Predictions of a model fitted to DFT for possibly hypothetical materials.

[ML-r2SCAN meta-GGA] In3WO6(BO3) in P6_3, at 300 K: isotopically pure lattice thermal conductivity = 3.8 W/(m K)
[ML-r²SCAN+rVV10] Sc2Zn3Cd3Te4Se2O3 in R3m: mean lattice thermal conductivity with one isotope of each element at 300 K by the Boltzmann equation in r2SCAN = 3.10 W/(m K)
[ML-r2SCAN meta-GGA] Al2(HPO3)3 in P63/m, at 300 K: isotopically pure lattice thermal conductivity = 5.5 W/(m K)
[ML-r2SCAN meta-GGA] Ga3SnCN3 in Pmn2_1, temperature: 300: mean lattice thermal conductivity with one isotope of each element at 300 K by the Boltzmann equation in r2SCAN = 107 W/(m K)
[ML-r2SCAN meta-GGA] Sr3LaBiGeO8 in P4/nmm, temperature: 300: mean lattice thermal conductivity with one isotope of each element at 300 K by the Boltzmann equation in r2SCAN = 2.33 W/(m K)
[ML-r²SCAN+rVV10] KLiPbS2 in C2/m, at 300 K: isotopically pure lattice thermal conductivity = 1.21 W/(m K)
[ML-r²SCAN+rVV10] YMnFeO4 in P2/m, temperature: 300: mean lattice thermal conductivity with one isotope of each element at 300 K by the Boltzmann equation in r2SCAN = 6.3 W/(m K)
[ML-r2SCAN meta-GGA] HfGeBr4Cl2 in P1, temperature: 300: mean lattice thermal conductivity with one isotope of each element at 300 K by the Boltzmann equation in r2SCAN = 0.50 W/(m K)
[ML-r²SCAN+rVV10] BaTe3 in Pc, at 300 K: isotopically pure lattice thermal conductivity = 0.45 W/(m K)
[ML-r²SCAN+rVV10] Tl2(OH)3Cl in P21/m, at 300 K: isotopically pure lattice thermal conductivity = 0.88 W/(m K)
[ML-r2SCAN meta-GGA] LiSm2NbO6 in P21/c: mean lattice thermal conductivity with one isotope of each element at 300 K by the Boltzmann equation in r2SCAN = 2.41 W/(m K)
[ML-r2SCAN meta-GGA] Rb4LuBi(IO3)10 in C2, temperature: 300: mean lattice thermal conductivity with one isotope of each element at 300 K by the Boltzmann equation in r2SCAN = 0.67 W/(m K)
[ML-r2SCAN meta-GGA] Li4Cd2SnGeO8 in Pm, at 300 K: isotopically pure lattice thermal conductivity = 6.1 W/(m K)
[ML-r2SCAN meta-GGA] BaGe(AsO4)2 in C2/m, at 300 K: isotopically pure lattice thermal conductivity = 2.54 W/(m K)
[ML-r2SCAN meta-GGA] InGa2S4 in P1, at 300 K: isotopically pure lattice thermal conductivity = 1.53 W/(m K)
[ML-r2SCAN meta-GGA] CRh(AsO4)2 in C2/m, at 300 K: isotopically pure lattice thermal conductivity = 13.0 W/(m K)
[ML-r2SCAN meta-GGA] half-Heusler yttrium platinum antimonide: mean lattice thermal conductivity with one isotope of each element at 300 K by the Boltzmann equation in r2SCAN = 4.8 W/(m K)
[ML-r²SCAN+rVV10] MoO3 (molybdic oxide) in C2/m, at 300 K: isotopically pure lattice thermal conductivity = 6.3 W/(m K)
[ML-r2SCAN meta-GGA] NiPdF6 in Pnn2, at 300 K: isotopically pure lattice thermal conductivity = 7.4 W/(m K)
[ML-r²SCAN+rVV10] KLiGa2Bi2Sb6 in Pmn2_1, temperature: 300: mean lattice thermal conductivity with one isotope of each element at 300 K by the Boltzmann equation in r2SCAN = 1.10 W/(m K)
[ML-r2SCAN meta-GGA] AgLaSnS4 in Imma, at 300 K: isotopically pure lattice thermal conductivity = 1.26 W/(m K)
[ML-r2SCAN meta-GGA] BeGa2N2 in R3: mean lattice thermal conductivity with one isotope of each element at 300 K by the Boltzmann equation in r2SCAN = 28.4 W/(m K)
[ML-r²SCAN+rVV10] Cs2LiScI6 in R-3m, at 300 K: isotopically pure lattice thermal conductivity = 0.36 W/(m K)
[ML-r²SCAN+rVV10] Ba5In4Te4Se7 in Imm2, at 300 K: isotopically pure lattice thermal conductivity = 0.88 W/(m K)